Output of a DFT surrogate for possibly hypothetical materials (not first-principles results).

ScRhLa$_{2}$O$_{6}$ [P1, no. 1] by ML-r2SCAN → ε$_{∞}$ (r2SCAN) 5.7
TaLuRa$_{2}$O$_{6}$ [P$\bar{3}$m1, no. 164] by ML-PBE0 → electronic dielectric constant 4.0
W$_{3}$SnSrO$_{9}$ [P$\bar{6}$c2, no. 188] by ML-HSE06 → electronic dielectric constant 5.1
Gd11YAl20O48 [F222] by ML-r2SCAN → electronic dielectric constant 3.6
SnP$_{2}$O$_{7}$ [R$\bar{3}$, no. 148] by ML-HSE06 → electronic dielectric constant 2.5
HfLa$_{2}$Ag$_{2}$S$_{6}$ [P$\bar{3}$1m, no. 162] by ML-HSE06 → electronic dielectric constant 6.7
Ca$_{5}$O$_{12}$ [C2, no. 5] by ML-HSE06 → electronic dielectric constant 2.8
Sr6Ca2Zn2CuAs4P3 [P3m1] by ML-r2SCAN → electronic dielectric constant 9
LiTlCl$_{4}$ [Pnma, no. 62] by ML-HSE06 → electronic dielectric constant 3.2
HfGeO$_{4}$ [I4$_{1}$/amd, no. 141] by ML-PBEsol → electronic dielectric constant 4.3
YSiF$_{7}$ [P2$_{1}$, no. 4] by ML-r2SCAN0 → electronic dielectric constant 2.0
Ba14AgHg3P11 [P1] by ML-HSE06 → electronic dielectric constant 9
BiInMn$_{2}$Lu$_{3}$O$_{10}$ [P6$_{3}$/mmc, no. 194] by ML-HSE06 → electronic dielectric constant 4.7
MnHfSr$_{5}$O$_{8}$ [P2$_{1}$/m, no. 11] by ML-r2SCAN+U → electronic dielectric constant 3.7
Cr$_{2}$AlCsO$_{8}$ [C2/m, no. 12] by ML-HSE06 → electronic dielectric constant 3.0
Zn$_{3}$BaS$_{4}$ [I$\bar{4}$2m, no. 121] by ML-r2SCAN → electronic dielectric constant 5.5